To the reader: each result here is what a machine-learned model estimates the named functional would give, not a calculation or measurement. Some random noise has been added.

Entry for Sn(100) deposited over 8.1 C atoms per square nanometre on TaN(10-11) (ε-TaN structure) (remark: this method has passed no lab check, and failed one on pairs that react): ML-estimated r2SCAN+rVV10 relaxed work of separation = 0.4 J/m2.
We consider a layer of Ru(0001) on a substrate of YF3(001) (β-YF3 structure) with Cl impurities at 1.3e15 cm⁻² sandwiched between them (remark: this method failed a lab check: a work of adhesion's change between two substrates), for which the ML-estimated r2SCAN+rVV10 work of adhesion (energy per area to part the interface into relaxed surfaces, leaving the impurity where the energy is lower) is 0.6 J/m2.
In this work, the work of adhesion (energy per area to part the interface into relaxed surfaces, leaving the impurity where the energy is lower) for Ti(0001) on LaScO3(010) (orthorhombic perovskite structure) with 1.2e15 atoms/cm² of Mg where the two meet (remark: not checked against measurements) at the ML-estimated r2SCAN level is 1.6 J/m2.
In the case of Ni(111) bonded to delafossite-type PtCoO2(01-12) with Al impurities at 1.2e15 cm⁻² in between (remark: this method has passed no lab check, and failed one on pairs that react), the work of separation (relaxed, with the impurity staying on whichever surface gives the lower energy) from ML-estimated r2SCAN+rVV10 is 3.7 J/m².
At the ML-estimated r2SCAN+rVV10 level, the relaxed separation work for the CuPd(110)-on-HfO2(101) (tetragonal zirconia structure) interface carrying 4.5 atoms/nm² of O (remark: this method failed a lab check: a work of adhesion's change between two substrates) is 1.3 J/m².
In the case of the Ca(001)/aluminium diboride-type ScB2(10-11) junction incorporating 2.4 atoms of O per square nanometre (remark: not checked against measurements), the work of separation (relaxed separated slabs minus the joined interface, per unit area, with the impurity on its preferred side) from ML-estimated r2SCAN is 1.6 J/m².
Within ML-estimated r2SCAN, the film-substrate work of separation (including relaxation, with the impurity remaining on the surface where it is more stable) for an interface holding S at 0.80 monolayer coverage between Sn(100) and MoSi-ended Mo3Si(001) (A15 structure) (remark: not checked against measurements) comes to 0.3 J/m².
Q: What is the ML-estimated r2SCAN+rVV10 relaxed work of separation for Tl(0001) deposited over 13.8 Cl atoms per square nanometre on MgF2(101) (rutile structure) (remark: this method failed a lab check: a work of adhesion's change between two substrates)? A: 0.5 J/m².
For Cu(001) deposited over F impurities at 1.3e15 cm⁻² on Mo2N(001) (anti-anatase structure) (remark: not checked against measurements), the relaxed separation work (lower of the values for leaving the impurity on the film or on the substrate) at the ML-estimated r2SCAN level of theory is about 1.4 J/m².
If ML-estimated r2SCAN is used for Ag(111) on rutile-type GeO2(101) with an amount of N equivalent to 1.08 ML where the two meet (remark: not checked against measurements), the resulting relaxed work of separation is 0.03 J/m².
We consider a layer of Sr(111) on a substrate of Ta2C(01-11) (anti-CdI2 structure) with P at 9.3 atoms per nm² sandwiched between them (remark: not checked against measurements), for which the ML-estimated r2SCAN work of separation after relaxation is 2.0 J/m².
System: the Ir(111)/ZnTiO3(0001) (ilmenite structure) boundary decorated with Mn at an areal density of 6.8 nm^-2 (remark: this method failed a lab check: a work of adhesion's change between two substrates); functional: ML-estimated r2SCAN+rVV10; impurity-modified work of separation: 2.97 J/m².
As for the Co(0001)/X2 oxyorthosilicate-type Y2SiO5(-111) interface with C at 0.56 monolayer coverage (remark: not checked against measurements), the work of separation (relaxed, with the impurity staying on whichever surface gives the lower energy) with ML-estimated r2SCAN comes out at 0.7 J/m2.
